In place of calculations or measurements, all entries below give a machine-learned model's estimate of what the named method would yield. Some random noise has been added.

For the defect in germanium (Ge) made by adding one C atom in an interstitial position to a single Si3V defect, the attachment energy (one extra neutral interstitial joining a neutral cluster, positive if bound) expected from surrogate HSE is about 5.6 eV.
We report the surrogate r²SCAN segregation energy (best interface site versus semiconductor bulk, negative values favour pile-up) for an interface between W and Si(110) containing P substituting for Si (remark: an idealized interface) as about -1.2 eV.
In this work, the relaxed separation work (lower of the values for leaving the impurity on the film or on the substrate) for W(110) on ZrC(110) (rock salt type) with N at 1/4 monolayer coverage where the two meet (remark: not checked against measurements) at the surrogate r²SCAN level is 4.1 J/m^2.
Applied to the Ti_i defect sitting between the NiSi film and the Ge(110) surface (remark: an idealized interface), surrogate r²SCAN gives the segregation energy (negative when the best interface site is more stable than a site inside the semiconductor) as -2.1 eV.
The neutral-interstitial binding energy that surrogate HSE assigns to one Ta atom in an interstitial position trapped by the vacancy-dopant cluster In2V in diamond cubic silicon (Fd3̄m, cubic) is 1.9 eV.
